Approximate values from a learned model for real and hypothetical materials (not simulated directly).

| crystal | space group | system | functional | remark | result |
|---|---|---|---|---|---|
| hexagonal Sr3Mn16Fe8Si9O40 | #173 | - | ML-r2SCAN+U | without LO-TO splitting | highest zone-center phonon frequency 957 cm⁻¹ |
| monoclinic scandium niobate (ScNbO4) | #13 | (10-1) facet, from the bulk band edges | ML-HSE06 | - | ionization potential 8.28 eV |